Surrogate-model predictions for known or invented materials.

β-AlIn₀.₂₅Ga₀.₇₅O₃/β-Al₁.₅In₀.₂₅Ga₀.₂₅O₃ on a (001) β-Al₀.₇₅Ga₁.₂₅O₃ substrate by an ML model of a dielectric-dependent hybrid+SOC (remark: this method failed a lab check) -> conduction band offset ΔE_c (positive if lower in β-AlIn₀.₂₅Ga₀.₇₅O₃) 0.35 eV
LaSc0.75Y0.25O3/CaSnO3 on LaScO3(001) by an ML model of a dielectric-dependent hybrid+SOC (remark: this method failed a lab check) -> conduction band offset ΔE_c (positive if lower in LaSc₀.₇₅Y₀.₂₅O₃) -2.54 eV
SrSnO₃/SrSn₀.₂₅Ti₀.₇₅O₃ on a (001) NdGaO₃ substrate by an ML model of a dielectric-dependent hybrid+SOC (remark: this method failed a lab check) -> conduction band offset ΔE_c (positive if lower in SrSnO₃) -0.26 eV
LaAlO₃/YAl₀.₇₅Sc₀.₂₅O₃ on a (001) SrTiO₃ substrate by an ML model of a dielectric-dependent hybrid+SOC (remark: this method failed a lab check) -> conduction band offset ΔE_c (positive if lower in LaAlO₃) 1.41 eV
CaSnO₃/SrSnO₃ on a (001) SrHf₀.₇₅Sn₀.₂₅O₃ substrate by an ML model of a dielectric-dependent hybrid+SOC (remark: this method failed a lab check) -> conduction band offset ΔE_c (positive if lower in CaSnO₃) -0.25 eV
β-Al₁.₂₅Ga₀.₇₅O₃/β-Al₀.₂₅In₀.₂₅Ga₁.₅O₃ on a (010) β-Al₁.₂₅In₀.₂₅Ga₀.₅O₃ substrate by an ML model of a dielectric-dependent hybrid+SOC (remark: this method failed a lab check) -> conduction band offset ΔE_c (positive if lower in β-Al₁.₂₅Ga₀.₇₅O₃) -1.37 eV
SrZrO₃/SrSnO₃ on a (001) KTaO₃ substrate by an ML model of a dielectric-dependent hybrid+SOC (remark: this method failed a lab check) -> conduction band offset ΔE_c (positive if lower in SrZrO₃) -1.63 eV
LaLuO₃/SrSnO₃ on a (001) LaScO₃ substrate by an ML model of a dielectric-dependent hybrid+SOC (remark: this method failed a lab check) -> conduction band offset ΔE_c (positive if lower in LaLuO₃) -3.42 eV
KNb₀.₅Sb₀.₅O₃/CaHfO₃ on a (001) NaSbO₃ substrate by an ML model of a dielectric-dependent hybrid+SOC (remark: this method failed a lab check) -> conduction band offset ΔE_c (positive if lower in KNb₀.₅Sb₀.₅O₃) 1.96 eV
SrHf₀.₅Sn₀.₅O₃/SrZrO₃ on a (001) Ca₀.₅Pb₀.₅HfO₃ substrate by an ML model of a dielectric-dependent hybrid+SOC (remark: this method failed a lab check) -> conduction band offset ΔE_c (positive if lower in SrHf₀.₅Sn₀.₅O₃) -0.77 eV
NaSbO₃/CaHf₀.₂₅Sn₀.₇₅O₃ on a (001) BiScO₃ substrate by an ML model of a dielectric-dependent hybrid+SOC (remark: this method failed a lab check) -> conduction band offset ΔE_c (positive if lower in NaSbO₃) 2.50 eV
β-Al₁.₂₅Ga₀.₇₅O₃/β-Al₁.₅In₀.₂₅Ga₀.₂₅O₃ on a (−201) β-Al₀.₇₅Ga₁.₂₅O₃ substrate by an ML model of a dielectric-dependent hybrid+SOC (remark: this method failed a lab check) -> conduction band offset ΔE_c (positive if lower in β-Al₁.₂₅Ga₀.₇₅O₃) -0.07 eV
AgNbO₃/Ba₀.₅Sr₀.₅GeO₃ on a (001) NaNb₀.₇₅Sb₀.₂₅O₃ substrate by an ML model of a dielectric-dependent hybrid+SOC (remark: this method failed a lab check) -> conduction band offset ΔE_c (positive if lower in AgNbO₃) -1.13 eV
β-In₀.₂₅Ga₁.₇₅O₃/β-Al₁.₂₅Ga₀.₇₅O₃ on a (001) β-Al₁.₅Ga₀.₅O₃ substrate by an ML model of a dielectric-dependent hybrid+SOC (remark: this method failed a lab check) -> conduction band offset ΔE_c (positive if lower in β-In₀.₂₅Ga₁.₇₅O₃) 1.49 eV
LaScO₃/PbTiO₃ on a (001) PbHfO₃ substrate by an ML model of a dielectric-dependent hybrid+SOC (remark: this method failed a lab check) -> conduction band offset ΔE_c (positive if lower in LaScO₃) -2.73 eV
BiScO₃/La₀.₅Bi₀.₅Al₀.₂₅Sc₀.₇₅O₃ on a (001) K₀.₅Na₀.₅TaO₃ substrate by an ML model of a dielectric-dependent hybrid+SOC (remark: this method failed a lab check) -> conduction band offset ΔE_c (positive if lower in BiScO₃) 0.09 eV
KTaO3/NaSbO3 on SrTiO3(001) by an ML model of a dielectric-dependent hybrid+SOC (remark: this method failed a lab check) -> conduction band offset ΔE_c (positive if lower in KTaO₃) -1.04 eV
β-Al₁.₅In₀.₅O₃/β-AlInO₃ on a (010) β-Al₀.₂₅Ga₁.₇₅O₃ substrate by an ML model of a dielectric-dependent hybrid+SOC (remark: this method failed a lab check) -> conduction band offset ΔE_c (positive if lower in β-Al₁.₅In₀.₅O₃) -0.83 eV
SrSn₀.₂₅Ti₀.₇₅O₃/YScO₃ on a (001) LaScO₃ substrate by an ML model of a dielectric-dependent hybrid+SOC (remark: this method failed a lab check) -> conduction band offset ΔE_c (positive if lower in SrSn₀.₂₅Ti₀.₇₅O₃) 2.70 eV
K0.5Ag0.5Nb0.75Sb0.25O3/SrHfO3 on SrTiO3(001) by an ML model of a dielectric-dependent hybrid+SOC (remark: this method failed a lab check) -> conduction band offset ΔE_c (positive if lower in K₀.₅Ag₀.₅Nb₀.₇₅Sb₀.₂₅O₃) 2.98 eV
Ba₀.₅Sr₀.₅Zr₀.₂₅Ge₀.₇₅O₃/NaTaO₃ on a (001) KTaO₃ substrate by an ML model of a dielectric-dependent hybrid+SOC (remark: this method failed a lab check) -> conduction band offset ΔE_c (positive if lower in Ba₀.₅Sr₀.₅Zr₀.₂₅Ge₀.₇₅O₃) -0.23 eV
β-Al1.25In0.5Ga0.25O3/β-Al1.5In0.25Ga0.25O3 on β-Al0.5In0.25Ga1.25O3(001) by an ML model of a dielectric-dependent hybrid+SOC (remark: this method failed a lab check) -> conduction band offset ΔE_c (positive if lower in β-Al₁.₂₅In₀.₅Ga₀.₂₅O₃) 0.40 eV
β-Al₀.₂₅In₀.₂₅Ga₁.₅O₃/β-Al₀.₇₅Ga₁.₂₅O₃ on a (−201) β-AlGaO₃ substrate by an ML model of a dielectric-dependent hybrid+SOC (remark: this method failed a lab check) -> conduction band offset ΔE_c (positive if lower in β-Al₀.₂₅In₀.₂₅Ga₁.₅O₃) 0.56 eV
LaScO3/SrHfO3 on SrZrO3(001) by an ML model of a dielectric-dependent hybrid+SOC (remark: this method failed a lab check) -> conduction band offset ΔE_c (positive if lower in LaScO₃) -0.23 eV